# Values estimated by a neural network for possibly hypothetical materials

crystal & symmetry & method & result \\
\hline
rhombohedral Li₃AlF₆ & R3, #146 & ML-r²SCAN & optical dielectric constant 1.96 \\
monoclinic Tl₄Bi₄Te₃S₉ & P2₁, #4 & ML-r2SCAN+rVV10 & shear modulus G 13.4 GPa \\